# Neural-network predictions for known or invented materials

[ML-r²SCAN] hafnium titanium nitride (HfTi2N3) (Immm): phonon-limited resistivity at 300 K = 23 μΩ cm
[ML-r²SCAN] Sr-In compound SrIn4 (I4/mmm): phonon-limited resistivity at 300 K = 27 μΩ cm
[ML-r²SCAN] technetium oxide (Tc3O8) (Cmmm): phonon-limited resistivity at 300 K = 24 μΩ cm
[ML-GGA-PBEsol] Cr-Rh-Ga compound CrRhGa2 (P4/mmm): phonon-limited resistivity at 300 K = 21 μΩ cm